| compound | space group | system | functional | remark | transition level above valence band (0/-1) [eV] |
|---|---|---|---|---|---|
| Ba2Al3BS8 | Cmm2 | S vacancy | ML-DFT-r2SCAN | further charges may be stable | 3.5 |
| TiO2 | Pbcn | C on O's site | ML-DFT-HSE06 | further charges may be stable | 2.8 |
| ordered FeSe₁.₅S₀.₅ | Pc | V(Fe) | ML-r2SCAN with HSE06 band edges | further charges may be stable | 0.7 |
| ordered Ga₀.₅Al₀.₅As | P4̄m2 | As(Al) | ML-DFT-HSE06 | further charges may be stable | 1.9 |
| Ba₄V₂TeO₁₂ | R3m | N(O) | ML-r2SCAN with HSE06 band edges | further charges may be stable | 1.9 |
| C₁₁H₆O₃ | C2/c | F(O) | ML-DFT-HSE06 | further charges may be stable | 3.2 |
| La₃AuSnS₇ | P6₃ | V(Sn) | ML-r2SCAN+rVV10 with HSE06 band edges | further charges may be stable | 1.3 |